# Learned estimates of DFT results for possibly hypothetical materials (not simulated directly)

We ran ML-r²SCAN+rVV10 with HSE06 band edges on Mg incorporated on the Cu sublattice (Mg_Cu) in GaCuTeSe [Cc, no. 9] (remark: further charges may be stable) and found that its (+1/0) donor level above the valence band is 1.3 eV.
We ran ML-hybrid DFT (HSE06) on S incorporated on the N sublattice (S_N) in WMg₃N₄ [Pmn2₁, no. 31] (remark: further charges may be stable) and found that its (+1/0) donor level above the valence band is 3.6 eV.
When an As-site vacancy (V_As) in Na₂K₄SbAs [P6̄m2, no. 187] is calculated with ML-DD-RSH-CAM (remark: further charges may be stable), the (+1/0) donor level above the valence band is 1.3 eV.
When interstitial H (Hᵢ) in VLiO [I4/mmm, no. 139] is calculated with ML-hybrid DFT (HSE06) (remark: further charges may be stable), the (+1/0) donor level above the valence band is 0.7 eV.
We ran ML-r²SCAN with HSE06 band edges on Se on Br's site in Pb2(BO3)Br [P321] (remark: further charges may be stable) and found that its (+1/0) donor level above the valence band is 0.9 eV.
When I incorporated on the O sublattice (I_O) in Sr₄SbAsO [I4mm, no. 107] is calculated with ML-r²SCAN+rVV10 with HSE06 band edges (remark: further charges may be stable), the (+1/0) donor level above the valence band is 1.7 eV.
When Mo incorporated on the As sublattice (Mo_As) in ordered BaAs₀.₅P₃.₅ [Pm, no. 6] is calculated with ML-r²SCAN with HSE06 band edges (remark: further charges may be stable), the (+1/0) donor level above the valence band is 0.5 eV.
We ran ML-r²SCAN with HSE06 band edges on Zr incorporated on the Sb sublattice (Zr_Sb) in Sb₂P₄O₁₃ [C2/c, no. 15] (remark: further charges may be stable) and found that its (+1/0) donor level above the valence band is 4.1 eV.
When Pt on Hf's site in Hf2ON2 [P1] is calculated with ML-hybrid DFT (HSE06) (remark: further charges may be stable), the (+1/0) donor level above the valence band is 0.7 eV.
We ran ML-hybrid DFT (HSE06) on La incorporated on the Hg sublattice (La_Hg) in ordered Hg₀.₅Cd₀.₅Te [P4̄m2, no. 115] (remark: further charges may be stable) and found that its (+1/0) donor level above the valence band is 0.7 eV.
We ran ML-r²SCAN with HSE06 band edges on vanadium incorporated on the Mg sublattice in double perovskite lanthanum magnesium titanate (remark: further charges may be stable) and found that its (+1/0) donor level above the valence band is 3.6 eV.
We ran ML-r²SCAN+rVV10 with HSE06 band edges on Al vacancy in Zn2Co3AlS8 [P-43m] (remark: further charges may be stable) and found that its (+1/0) donor level above the valence band is 0.6 eV.